Machine-learning estimates, not calculations

Crystal  Theory  Remark  Work of separation [J/m²]
P-3m1 Sc2C(10-10) on Fm-3m TiN(100)  ML-predicted r²SCAN+rVV10  -  1.46
hexagonal ZnO(11-20)/cubic CuBr(110) interface  ML-predicted r²SCAN+rVV10  -  0.64
tetragonal Hf3Si2(110)/tetragonal AlInAs2(100) [zincblende (110)] interface  ML-predicted r²SCAN+rVV10  this method failed a lab check: work of separation  2.59
orthorhombic Cu3Al(100)/TaN(10-10) [P-62m] interface  ML-predicted r²SCAN+rVV10  -  3.32